Estimates, from a fitted model

For each compound: ML-estimated T_m [K]; ML-estimated characteristic Debye temperature [K]; ML-estimated bulk modulus B [GPa]
Rb3ZnBr5 | 785 130 12.3
TiSb₂I₄O₉ | 944 250 39.9
GdSi₇Rh₃ | 1680 470 166
VIrSn | 1807 300 158
Be₂Pd | 1672 490 162
Zn2CuSe3 | 1365 250 65
Mn₀.₇₅Zn₀.₂₅As₀.₉₆₈ (P6₃/mmc, No. 194) | 1121 280 51
Ba₅Ca₃Si₄ | 1366 220 30.5
Ca₅Ga₄WO₁₄ | 1753 420 99
Y₅N₂Cl₉ | 1131 260 43.1
Mg₇Pb₂ | 754 230 38.0
Ba₂DyF₇ | 1439 290 65
CePt₂ (I4/mmm, No. 139) | 2105 220 154
SiGeO4 | 1429 460 45.4
BaGe₄ | 974 250 44.8
Cs₂LaBr₅ | 987 130 14.5
Na₈CeO₆ | 1287 460 58
RhN2 | 1531 690 306
Ni₀.₂₈Au₀.₇₂ | 1232 210 172
YbI₃O₉ | 920 260 44.2
CoRhSb | 1386 300 170
Y₂C₂O₇ | 1500 510 118
Y26Ru8Au9 | 1347 220 80
YbRhO₃ | 1984 390 198